ML-DFT-r2SCAN predicts that Sc3Mn3V3Cr3Si8 (Ibam) has a DOS at the Fermi level of 0.441 per eV per atom.